Surrogate-model predictions

[ML-r2SCAN+rVV10] Pm-3m BaSnO3(110) on P63/mmc InGaO3(11-20): work of separation = 1.8 J/m²
[ML-r2SCAN+rVV10] cementite-type Cr3C (001)/orthorhombic NiSi (011) stack: work of separation = 5 J/m²
[ML-r2SCAN+rVV10] cubic V3Sb (110)/fcc Au (111) stack: work of separation = 4.1 J/m²
[ML-r2SCAN+rVV10] tetragonal SnO2 (110)/orthorhombic Si2CN4 (100) stack: work of separation = 1.4 J/m²
[ML-r2SCAN+rVV10] monoclinic BaBiO3 (001)/trigonal Mg3Nb6O11 (0001) stack: work of separation = 2.4 J/m²
[ML-r2SCAN+rVV10] hexagonal Ti3Se4 (10-10)/delafossite CuCrO2 (01-12) stack (remark: this method failed a lab check: work of separation): work of separation = 1.3 J/m²
[ML-r2SCAN+rVV10] hexagonal VB2 (10-11)/bcc Cr (111) stack: work of separation = 3.8 J/m²
[ML-r2SCAN+rVV10] cubic CaSe (100)/orthorhombic Sb2Se3 (101) stack: work of separation = 0.4 J/m²
[ML-r2SCAN+rVV10] CsCl-type PrCd (100)/cubic SrZrO3 (100) stack (remark: this method failed a lab check: work of separation): work of separation = 1.6 J/m²
[ML-r2SCAN+rVV10] monoclinic ZnSiO3 (100)/tetragonal RbAlF4 (100) stack: work of separation = 0.8 J/m²
[ML-r2SCAN+rVV10] Fm-3m Rh(111) on Fm-3m Mg2Sn(110) (remark: this method failed a lab check: work of separation): work of separation = 2.9 J/m²
[ML-r2SCAN+rVV10] monoclinic Ni3Sn4 (001)/cubic NiAl (111) stack: work of separation = 2.6 J/m²
[ML-r2SCAN+rVV10] hexagonal Ti (10-10)/CsCl-type NdHg (110) stack: work of separation = 2.8 J/m²
[ML-r2SCAN+rVV10] hexagonal AuSn (0001)/tetragonal TaO2 (100) stack: work of separation = 0.9 J/m²
[ML-r2SCAN+rVV10] cubic Pd16S7 (110)/bcc Ta (110) stack: work of separation = 4.5 J/m²
[ML-r2SCAN+rVV10] orthorhombic Ge2ON2 (110)/rhombohedral CdCN2 (01-12) stack: work of separation = 1.3 J/m²
[ML-r2SCAN+rVV10] Fddd SrN6(011) on Pbca ZnSb(010): work of separation = 0.3 J/m²
[ML-r2SCAN+rVV10] Pm-3m MgPd(111) on I4/mmm WSi2(001): work of separation = 3.4 J/m²
[ML-r2SCAN+rVV10] tetragonal TaP (001)/anti-Ruddlesden-Popper Ca4P2O (001) stack (remark: this method failed a lab check: work of separation): work of separation = 1.8 J/m²
[ML-r2SCAN+rVV10] tetragonal Y2BiO2 (101)/tetragonal CuBSe2 (110) stack (remark: this method failed a lab check: work of separation): work of separation = 0.7 J/m²
[ML-r2SCAN+rVV10] Td-TaIrTe4 (001)/tetragonal WSi2 (001) stack: work of separation = 0.8 J/m²
[ML-r2SCAN+rVV10] B20 PdGa (110)/hexagonal Nb4AlC3 (0001) stack: work of separation = 3.7 J/m²
[ML-r2SCAN+rVV10] body-centered tetragonal In (001)/cubic HoTe (100) stack: work of separation = 1 J/m²
[ML-r2SCAN+rVV10] Pm-3m Fe4N(100) on I4/mmm HfH2(112): work of separation = 3.3 J/m²
[ML-r2SCAN+rVV10] tetragonal Ta2Ni (110)/fcc Cu (110) stack: work of separation = 4.3 J/m²
[ML-r2SCAN+rVV10] monoclinic Ir4Si5 (001)/α2-Ti3Al (20-21) stack: work of separation = 4 J/m²
[ML-r2SCAN+rVV10] tetragonal Pd4S (001)/cubic VN (100) stack: work of separation = 2.2 J/m²
[ML-r2SCAN+rVV10] fcc Ag (110)/tetragonal TiGa3 (101) stack: work of separation = 2.2 J/m²
[ML-r2SCAN+rVV10] cubic ZrRh3 (110)/chalcopyrite CaGeN2 (110) stack (remark: this method failed a lab check: work of separation): work of separation = 2.8 J/m²
[ML-r2SCAN+rVV10] hexagonal NiAs (10-10)/cubic LaMg2 (110) stack: work of separation = 2.8 J/m²
[ML-r2SCAN+rVV10] tetragonal Ba2Nb5O9 (001)/tetragonal CdGeAs2 (100) stack (remark: this method failed a lab check: work of separation): work of separation = 1.3 J/m²
[ML-r2SCAN+rVV10] orthorhombic BaPd (010)/orthorhombic GaO2H (100) stack (remark: this method failed a lab check: work of separation): work of separation = 0.8 J/m²